Estimates for ideal, clean interfaces

| formula | method | remark | separation work [J/m^2] |
|---|---|---|---|
| ZrTe5(010) (Cmcm)/WSi2(110) (I4/mmm) | estimated r²SCAN+rVV10 | - | 0.93 |
| FeP2(101) (Pnnm)/NdOCl(001) (P4/nmm) | estimated r²SCAN+rVV10 | - | 0.58 |
| TiSi2(001) (Cmcm)/TlInTe2(110) (I4/mcm) | estimated r²SCAN+rVV10 | this method failed a lab check: work of separation | 0.98 |
| Rh(100) (Fm-3m)/Bi2Te2Se(0001) (R-3m) | estimated r²SCAN+rVV10 | this method failed a lab check: work of separation | 1.71 |
| La2O3(0001) (P-3m1)/ThCl4(101) (I41/amd) | estimated r²SCAN+rVV10 | - | 0.98 |
| ScSb(100) (Fm-3m)/Y2C3(100) (I-43d) | estimated r²SCAN+rVV10 | - | 1.61 |
| Pm-3m VTc(110) on I4/mmm TiGa3(112) | estimated r²SCAN+rVV10 | - | 4.32 |
| I41/amd Sn(101) on P63/mmc Ti2AlN(0001) | estimated r²SCAN+rVV10 | - | 3.33 |